Output of a DFT surrogate for materials that may not exist (not calculations):

[ML-HSE06 with spin–orbit coupling] InP/In0.625Ga0.375As0.5Sb0.5 on InSb(001) (remark: this method failed a lab check): valence band discontinuity ΔE_v (positive if higher in the first layer) = -0.40 eV
[ML-HSE06 with spin–orbit coupling] In0.3125Ga0.6875As0.8125Sb0.1875/InAsP (P fraction 0.6875) heterojunction, (001) orientation, at the in-plane lattice constant of GaAs (remark: this method failed a lab check): valence band discontinuity ΔE_v (positive if higher in the first layer) = 0.49 eV
[ML-HSE06 with spin–orbit coupling] ZnCdSe (Zn fraction 0.625)/Al0.0625Ga0.9375As0.375Sb0.625 heterojunction, (001) orientation, at the in-plane lattice constant of InP (remark: this method failed a lab check): valence band discontinuity ΔE_v (positive if higher in the first layer) = -1.34 eV
[ML-HSE06 with spin–orbit coupling] GaAsSb (Sb fraction 0.6875)/InGaP (In fraction 0.875) heterojunction, (110) orientation, at the in-plane lattice constant of GaAs (remark: this method failed a lab check): valence band discontinuity ΔE_v (positive if higher in the first layer) = 1.14 eV
[ML-HSE06 with spin–orbit coupling] ZnS0.5625Se0.125Te0.3125/GaAs0.8125P0.1875 on AlP0.25Sb0.75(001) (remark: this method failed a lab check): valence band discontinuity ΔE_v (positive if higher in the first layer) = -0.55 eV
[ML-HSE06 with spin–orbit coupling] MgSSe (Se fraction 0.5)/In0.125Ga0.875As0.5625P0.4375 heterojunction, (001) orientation, at the in-plane lattice constant of GaAs (remark: this method failed a lab check): valence band discontinuity ΔE_v (positive if higher in the first layer) = -1.86 eV
[ML-HSE06 with spin–orbit coupling] In0.3125Al0.6875As0.125Sb0.875/In0.4375Al0.5625Sb on InAs(001) (remark: this method failed a lab check): valence band discontinuity ΔE_v (positive if higher in the first layer) = -0.16 eV
[ML-HSE06 with spin–orbit coupling] InAsP (P fraction 0.4375)/InAlAs (In fraction 0.625) heterojunction, (110) orientation, at the in-plane lattice constant of In0.375Al0.625As (remark: this method failed a lab check): valence band discontinuity ΔE_v (positive if higher in the first layer) = 0.08 eV
[ML-HSE06 with spin–orbit coupling] In0.3125Ga0.6875As0.25Sb0.75/In0.5Al0.25Ga0.25As0.3125P0.6875 heterojunction, (110) orientation, at the in-plane lattice constant of AlSb (remark: this method failed a lab check): valence band discontinuity ΔE_v (positive if higher in the first layer) = 0.58 eV
[ML-HSE06 with spin–orbit coupling] Cd0.25Mg0.75S0.0625Te0.9375/Cd0.125Mg0.875Te on Zn0.125Cd0.875Te(001) (remark: this method failed a lab check): valence band discontinuity ΔE_v (positive if higher in the first layer) = 0.09 eV
[ML-HSE06 with spin–orbit coupling] In0.375Ga0.625As0.8125Sb0.1875/In0.6875Al0.125Ga0.1875As on InP(001) (remark: this method failed a lab check): valence band discontinuity ΔE_v (positive if higher in the first layer) = 0.24 eV
[ML-HSE06 with spin–orbit coupling] In0.9375Ga0.0625As0.625P0.375/InAsP (P fraction 0.75) heterojunction, (001) orientation, at the in-plane lattice constant of In0.25Al0.75As (remark: this method failed a lab check): valence band discontinuity ΔE_v (positive if higher in the first layer) = 0.22 eV
[ML-HSE06 with spin–orbit coupling] InSb/Al0.5625Ga0.4375P on GaSb(001) (remark: this method failed a lab check): valence band discontinuity ΔE_v (positive if higher in the first layer) = 1.01 eV
[ML-HSE06 with spin–orbit coupling] In0.5Ga0.5As0.0625Sb0.9375/In0.6875Ga0.3125As0.0625P0.9375 heterojunction, (001) orientation, at the in-plane lattice constant of In0.25Al0.75As (remark: this method failed a lab check): valence band discontinuity ΔE_v (positive if higher in the first layer) = 1.49 eV
[ML-HSE06 with spin–orbit coupling] In0.5625Ga0.4375As0.25P0.75/In0.625Al0.25Ga0.125As heterojunction, (110) orientation, at the in-plane lattice constant of GaAs (remark: this method failed a lab check): valence band discontinuity ΔE_v (positive if higher in the first layer) = -0.37 eV
[ML-HSE06 with spin–orbit coupling] In0.0625Ga0.9375Sb/InAs on In0.125Al0.875Sb(001) (remark: this method failed a lab check): valence band discontinuity ΔE_v (positive if higher in the first layer) = 0.51 eV
[ML-HSE06 with spin–orbit coupling] GaAsSb (Sb fraction 0.4375)/CdTe heterojunction, (001) orientation, at the in-plane lattice constant of InP (remark: this method failed a lab check): valence band discontinuity ΔE_v (positive if higher in the first layer) = 0.08 eV
[ML-HSE06 with spin–orbit coupling] AlGaN (Al fraction 0.8125)/InGaN (In fraction 0.25) heterojunction, (0001) orientation, at the in-plane lattice constant of AlN (remark: this method failed a lab check): valence band discontinuity ΔE_v (positive if higher in the first layer) = -1.09 eV
[ML-HSE06 with spin–orbit coupling] InGaP (In fraction 0.5)/AlSb heterojunction, (110) orientation, at the in-plane lattice constant of GaAs0.75P0.25 (remark: this method failed a lab check): valence band discontinuity ΔE_v (positive if higher in the first layer) = -1.20 eV
[ML-HSE06 with spin–orbit coupling] Hg0.625Zn0.375S0.8125Te0.1875/ZnCdS (Zn fraction 0.0625) heterojunction, (001) orientation, at the in-plane lattice constant of Cd0.375Mg0.625S0.125Se0.6875Te0.1875 (remark: this method failed a lab check): valence band discontinuity ΔE_v (positive if higher in the first layer) = 0.72 eV
[ML-HSE06 with spin–orbit coupling] ZnCdSe (Zn fraction 0.25)/In0.0625Al0.625Ga0.3125Sb heterojunction, (110) orientation, at the in-plane lattice constant of Cd0.5Mg0.5Se (remark: this method failed a lab check): valence band discontinuity ΔE_v (positive if higher in the first layer) = -1.45 eV
[ML-HSE06 with spin–orbit coupling] SiSn (Sn fraction 0.125)/ZnMgS (Zn fraction 0.75) heterojunction, (001) orientation, at the in-plane lattice constant of GaP (remark: this method failed a lab check): valence band discontinuity ΔE_v (positive if higher in the first layer) = 2.04 eV
[ML-HSE06 with spin–orbit coupling] ZnS0.25Se0.125Te0.625/Al0.3125Ga0.6875As0.4375Sb0.5625 heterojunction, (001) orientation, at the in-plane lattice constant of InAs0.625P0.375 (remark: this method failed a lab check): valence band discontinuity ΔE_v (positive if higher in the first layer) = -0.60 eV
[ML-HSE06 with spin–orbit coupling] Ge/InAlAs (In fraction 0.5625) heterojunction, (001) orientation, at the in-plane lattice constant of Si0.5Ge0.5 (remark: this method failed a lab check): valence band discontinuity ΔE_v (positive if higher in the first layer) = 0.63 eV